Estimated by a model fitted to DFT

baddeleyite (zirconium(IV) oxide), complex formed by an yttrium-for-zirconium substitution and a zinc-for-zirconium substitution / ML-predicted hybrid DFT (HSE06) / binding energy (positive if they attract) (Y_Zr(-1) + Zn_Zr(-2) → Y_Zr–Zn_Zr(-3)): -0.2 eV
monoclinic hafnium(IV) oxide, complex formed by a carbon-for-oxygen substitution and a tungsten-for-hafnium substitution / estimated hybrid DFT (HSE06) / binding energy (positive if they attract) (Fermi level at the conduction band's bottom): -0.35 eV
3C-carborundum (F-43m), complex formed by a gallium-for-silicon substitution and a nitrogen-for-silicon substitution / ML-hybrid DFT (HSE06) / binding energy (positive if they attract) (Fermi level at mid-gap): 0.68 eV
hexagonal gallium mononitride, complex formed by a nitrogen-on-gallium antisite defect and a nitrogen self-interstitial / estimated hybrid DFT (HSE06) / binding energy (positive if they attract) (N_Ga(0) + N_i(+1) → N_Ga–N_i(+1)): 3.38 eV
theta-aluminum(III) oxide, complex formed by a titanium-for-aluminum substitution and a zinc-for-aluminum substitution / ML-predicted hybrid DFT (HSE06) / binding energy (positive if they attract) (Ti_Al(0) + Zn_Al(-1) → Ti_Al–Zn_Al(-1)): 0.12 eV